tetragonal Y2Pt4O3Ge [P-4m2, tetragonal]
functional: ML-r2SCAN
imaginary part of the interband dielectric function at 1.25 eV: 13.1

Rh5AuAs [Ccc2]
functional: ML-r2SCAN
reflectance at 650 nm: 68.1 %

monoclinic SrTaTlGa2O8 [C2/c, monoclinic]
functional: ML-r2SCAN
effective hole mass for density of states calculations: 7.7 m0

tetragonal BaY2Ru9 [I4/m, tetragonal]
functional: ML-r2SCAN
imaginary part of the interband dielectric function at 1.5 eV: 42.6

orthorhombic LaYMgCu [Immm, orthorhombic]
functional: ML-r2SCAN
C44: 22.7 GPa

triclinic C14H15N3O [P-1, triclinic]
functional: ML-r²SCAN+rVV10 shifted to the HSE06 gap
threshold energy for direct absorption of 10 per micrometer: 4.13 eV

orthorhombic BaHf2O5 [Pbam, orthorhombic]
functional: ML-r²SCAN shifted to the HSE06 gap
refractive index in the long-wavelength limit: 1.96

triclinic AcSrYMoO6 [P-1, triclinic]
functional: ML-r²SCAN+U shifted to the HSE06 gap
589 nm birefringence: 0.116

CaIr2O4 [Fd-3m]
functional: ML-r²SCAN+U
speed of sound (longitudinal): 4.86 km s⁻¹

ReO3-type scandium fluoride
functional: ML-r²SCAN+SOC
valence-band spin-splitting coefficient α: 0.0000 eV Å

Fr2RbFeCl6 [I4/mmm]
functional: ML-r²SCAN+rVV10 shifted to the HSE06 gap
threshold energy for direct absorption of 10 per micrometer: 3.54 eV

rhombohedral Al2O3(01-12) deposited on BaMg2As2(0001)
functional: ML-r²SCAN+rVV10
interfacial dipole: 0.10 eV